According to ML-r²SCAN+rVV10, Pmc21 InGaN2(010) [wurtzite (10-10)] on C2/m Sr2Ru3O10(100) (remark: this method failed a lab check) has a W_sep of 1.44 J/m^2.

According to ML-DFT-r2SCAN, CaMnOS (space group Cmc21) has a ΔHf of -2.18 eV atom⁻¹.

At the ML-r²SCAN, from the Fermi surface level, Ti5Ru6Al (space group Immm) shows a mean plasma frequency of 3.76 eV.

At the ML-r²SCAN+rVV10 level, a film of Tl(0001) on ZnO(10−10) (wurtzite structure) (remark: this method failed a lab check) shows a W_sep of 0.84 J/m^2.

At the ML-DFT-r2SCAN level, amorphous SiO2-Ga2O3 (26.6 mol% Ga2O3, balance SiO2) (remark: a learned potential made the glass) shows a total dielectric constant (electronic + ionic) of 5.93.

At the ML-HSE06 on a learned potential's paths level, Zn vacancy migration in ZnSiP2 (space group I-42d) (ion charge: 2, path: the easiest) shows a migration barrier of 1.33 eV.

At the ML-DFT-PBEsol level, the (112) surface of VTa2O3 (space group P4/mmm) shows a surface formation energy of 2.13 J/m^2.

At the ML-r²SCAN+rVV10 with HSE06 band edges level, a N substitutional on S (N_S) in Bi2S3 (space group Pnma) (in the growth that favours it most) (remark: further charges may be stable) shows a defect formation energy with EF halfway between the VBM and CBM of 2.78 eV.